Provenance: each value below was estimated by a machine-learned model emulating the named method, and none was calculated or measured. Some random noise has been added.

The value we adopt for the surrogate HSE06 binding energy (separated minus paired, all defects neutral) of zinc-blende ZnTe containing Mn at an interstitial site and the Bi_Zn substitutional defect as nearest neighbours is about 0.98 eV.
Using surrogate HSE06, we find that the neutral binding energy (referenced to the two isolated neutral defects, positive if pairing is favoured) for P on the O sublattice immediately neighbouring a single Te atom replacing O in rutile SnO2 is 1.7 eV.
Going by surrogate HSE06, the defect-pair binding energy (all species neutral, positive for attraction) for the 1NN complex of the F interstitial with an interstitial O atom in zinc-blende ZnS should be 1.4 eV.
For the nearest-neighbour pair of P at a site normally held by S and Sr occupying one Zn site in zinc-blende ZnS, the binding energy (separated minus paired, all defects neutral) at the surrogate HSE06 level of theory is about 0.4 eV.
Turning to the Ru_Ga substitutional defect in the first coordination shell of a single vanadium interstitial in InGaAs2, the surrogate HSE06 neutral-pair binding energy amounts to about 1.69 eV.
When a complex of a single F atom replacing S and the Cl_S substitutional defect at nearest-neighbour separation in monolayer WS2 is treated with surrogate HSE06, the neutral-pair binding energy (positive when the pair is more stable than its separate neutral parts) is about 1.17 eV.
Q: What is the surrogate HSE06 neutral complex binding energy for vanadium at an interstitial site as a nearest neighbour of one Cl atom in place of a host N atom in wurtzite GaN? A: 0.0 eV.
In this work, the binding energy (neutral pair relative to its separate neutral parts, positive if bound) for Bi occupying one W site directly beside Ta on the W sublattice in monolayer WS2 at the surrogate HSE06 level is 0.73 eV.
This section concerns the nearest-neighbour pair of Na at a site normally held by C and the V_C defect in C, whose neutral-pair binding energy in surrogate HSE06 is 7.15 eV.
Surrogate HSE06 puts the binding energy (energy released when two neutral defects form a neutral pair) for the nearest-neighbour configuration of an extra Ta atom between lattice sites and the Sb_Te substitutional defect in zinc-blende ZnTe at about 2.3 eV.
Within the surrogate HSE06 approximation, the neutral-pair binding energy (positive when the pair is more stable than its separate neutral parts) for one Hf atom in an interstitial position with an extra Ni atom between lattice sites as its nearest neighbour in C takes the value 3.9 eV.
